Neural-network predictions for real and hypothetical materials (not calculations)

When bismuth cobalt oxide (Bi3Co5O12) [Ia-3d, cubic] is calculated with ML-r2SCAN, the hole polaron mass is 3.0 m_e.

We ran ML-r2SCAN on potassium bismuth oxide (KBiO2) [Pmmm, orthorhombic] and found that its hole polaron mass is 2.0 m_e.

We ran ML-r2SCAN on BeHgS2 [Cm] and found that its hole polaron mass is 0.8 m_e.

We ran ML-r2SCAN on LaAgSeS [P2_1, monoclinic] and found that its hole polaron mass is 0.7 m_e.

When neodymium aluminum indium phosphide (Nd3Al3In2P8) [Ibam, orthorhombic] is calculated with ML-r²SCAN+rVV10 and r²SCAN, the hole polaron mass is 0.6 m_e.

We ran ML-r2SCAN on YAgOTe [P4/nmm, tetragonal] and found that its hole polaron mass is 0.8 m_e.

We ran ML-r2SCAN on Al2SiSe [I-42d, tetragonal] and found that its hole polaron mass is 0.6 m_e.

We ran ML-r2SCAN on Ca4SiSb4 [P2_1/c, monoclinic] and found that its hole polaron mass is 0.4 m_e.

When CAs2S6 [R3, rhombohedral] is calculated with ML-r²SCAN+rVV10 and r²SCAN, the hole polaron mass is 1.9 m_e.

We ran ML-r2SCAN on MgZn2S3 [Cc] and found that its hole polaron mass is 1.3 m_e.

We ran ML-r2SCAN on Zr4Cu4AgAu3S12 [P-1, triclinic] and found that its hole polaron mass is 1.3 m_e.

When Al4Ag4Se2S3O3 [R3m, rhombohedral] is calculated with ML-r²SCAN+rVV10 and r²SCAN, the hole polaron mass is 2.0 m_e.